# Surrogate-model predictions for real and hypothetical materials (not calculations)

Sn(100) bonded to WO₃(001) by ML-r2SCAN+rVV10 (remark: this method failed a lab check) -> work of separation 0.57 J/m²
Cu₃Au(111) bonded to MoC(101̄1) by ML-r2SCAN+rVV10 (remark: this method failed a lab check) -> work of separation 3.05 J/m²